{"formula": "AlAs1−xPx (x = 0.5)/In0.1875Al0.75Ga0.0625As0.1875Sb0.8125 interface on a (001) In0.375Al0.625As substrate", "xc": "ML-HSE06 with spin–orbit coupling", "remark": "this method failed a lab check", "ΔE_v (AlAs0.5P0.5 relative to In0.1875Al0.75Ga0.0625As0.1875Sb0.8125) [eV]": -1.09}
{"formula": "melt-quenched amorphous Si-Sr-O-N (cation ratio Si:Sr = 67:33, N/(N+O) = 0.09)", "xc": "an ML model of a learned potential", "mass per unit volume [g/cm3]": 3.16}
{"formula": "ZnAlPS", "sg": "R3m", "case": "F_S defect", "xc": "an ML model of the study of a defect (r²SCAN, against HSE06's band edges, with one trapped carrier's self-interaction removed)", "remark": "further charges may be stable", "defect formation enthalpy at mid-gap E_F under the growth conditions most favourable to the defect [eV]": 1.55}
{"formula": "BaPtBi", "sg": "P213", "xc": "ML-PBEsol with spin–orbit coupling", "room-temperature resistivity [μΩ-cm]": 110}
{"formula": "hexagonal YSi2(11-20) on a tetragonal SnO(001) substrate", "xc": "ML-r²SCAN+rVV10 with HSE06 band edges", "remark": "this method failed a lab check", "n-type SBH [eV]": -0.27}
{"formula": "amorphous Ta67Al22La6Si5 oxide", "xc": "ML-r²SCAN+rVV10", "remark": "a learned potential made the glass", "formation energy [eV per atom]": -3.11}
{"formula": "Rb5Mg3CdF13", "sg": "P31", "case": "(10-12) surface", "xc": "ML-DFT (r2SCAN)", "ionisation energy [eV]": 6.77}
{"formula": "BaIn2Se4", "sg": "Fddd", "case": "In_Ba defect", "xc": "ML-r²SCAN+rVV10 with HSE06 band edges", "remark": "further charges may be stable", "ε(+1/0) − E_v [eV]": 1.07}
{"formula": "Ga5AlSb5As", "sg": "Pmm2", "xc": "ML-r²SCAN+rVV10", "m_h [mₑ]": 0.286}
{"formula": "Fe(110)/TaB(101) (CrB type) interface", "xc": "ML-r²SCAN+rVV10", "remark": "this method failed a lab check", "W_sep [J m-2]": 4.51}
{"formula": "melt-quenched amorphous Si-P-O-N (cation ratio Si:P = 80:20, N/(N+O) = 0.75)", "xc": "ML-r²SCAN+rVV10", "remark": "a learned potential made the glass", "density (d) [g/cm3]": 2.96}
{"formula": "Li5TaO5", "sg": "C2/m", "case": "W_Ta defect", "xc": "ML-DD-RSH-CAM", "remark": "further charges may be stable", "ε(+1/0) − E_v [eV]": 4.41}
{"formula": "Ti2NiBi2IrO12", "sg": "Cm", "xc": "ML-r²SCAN+rVV10", "formation enthalpy [eV per atom]": -1.77}
{"formula": "LiGaS2", "sg": "I-42d", "xc": "ML-DFT (r2SCAN)", "optical dielectric constant calculated with r2SCAN": 4.57}
{"formula": "Nb3C2 (0 0 1)", "sg": "Fddd", "xc": "ML-r²SCAN+rVV10", "vacuum work function [eV]": 3.60}
{"formula": "melt-quenched amorphous Sn0.55Ga0.17Al0.15In0.13Ox", "xc": "ML-DFT (r2SCAN)", "remark": "a learned potential made the glass", "static relative permittivity ε_r": 13.6}
{"formula": "La8CuNi2Ru2", "sg": "C2", "xc": "ML-DFT (r2SCAN)", "estimated electronic band gap [eV]": 0.00}
{"formula": "cubic MgS(100)/orthorhombic P(010) stack", "xc": "ML-r²SCAN+rVV10", "remark": "this method failed a lab check", "W_sep [J m-2]": 0.35}
{"formula": "IrPSe", "sg": "R3", "case": "temperature: 300", "xc": "ML-DFT (r2SCAN)", "lattice contribution to the thermal conductivity at 300 K (directional average, single isotope per element, r2SCAN + BTE) [W/(m K)]": 38}
{"formula": "ScSn6IrPd2Pt15", "sg": "P-3m1", "case": "pair of Pd_Sc and Sc_Pd antisite defects, charge: 0", "xc": "ML-DFT (r2SCAN)", "formation energy of a close antisite pair [eV]": 0.77}
{"formula": "W3In on HfO2", "xc": "ML-DFT (r2SCAN)", "remark": "a learned potential made the glass", "work of separation with slabs frozen at the interface geometry [J m-2]": 0.95}
{"formula": "Sr2MgSbAs", "sg": "Cmc21", "xc": "ML-r²SCAN and r²SCAN+rVV10", "clamped-ion dielectric permittivity ε(∞)": 7.91}
{"formula": "amorphous B55S25Hf20 oxide", "xc": "ML-r²SCAN with HSE06's shift", "remark": "a learned potential made the glass; this method failed a lab check", "estimated Tauc optical gap [eV]": 6.37}
{"formula": "BH24C24Br3N2O4", "sg": "P21/c", "xc": "ML-r²SCAN+rVV10", "estimated electronic band gap [eV]": 2.78}
{"formula": "UO2Br2", "sg": "Pnma", "xc": "ML-DFT (r2SCAN)", "static dielectric constant κ": 9.9}
{"formula": "amorphous Ti51S43Sc6 oxide", "xc": "an ML model of a learned potential", "mass per unit volume [g/cm3]": 3.49}
{"formula": "Zr2Ta2SiAu", "sg": "P63mc", "case": "neutral V_Si defect, μ_Si at the Si-rich limit", "xc": "ML-DFT (r2SCAN)", "formation enthalpy [eV]": 4.04}
{"formula": "Er/c-BN(110) interface", "xc": "ML-DFT (r2SCAN)", "areal energy density of the interface [J m-2]": 0.82}
{"formula": "Ni(111)/B-terminated VB2(0001) (aluminium diboride type) interface", "xc": "ML-r²SCAN+rVV10", "remark": "this method failed a lab check", "W_sep [J m-2]": 4.63}
{"formula": "CaGe4O9", "sg": "C2", "case": "Fe_Ge defect, at the chemical potential limit most favorable to the defect", "xc": "ML-r²SCAN with HSE06 band edges", "remark": "further charges may be stable", "energy of defect formation with the Fermi level at the gap centre [eV]": 1.16}
{"formula": "Fm-3m TiN(100) on F-43m GaAs(100)", "xc": "ML-r²SCAN+rVV10 with HSE06 band edges", "remark": "this method failed a lab check", "n-type SBH [eV]": 0.68}
{"formula": "Fm-3m Al(110) on P42/mnm MgF2(110)", "xc": "ML-r²SCAN+rVV10 with HSE06 band edges", "remark": "this method failed a lab check", "n-type SBH [eV]": 2.15}